Approximate values from a learned model for real and hypothetical materials (not simulated directly)

monolayer BiOI on NiAl(110)
functional: ML-r2SCAN+rVV10 with HSE06 band edges
remark: this method failed a lab check
electron injection barrier: -0.17 eV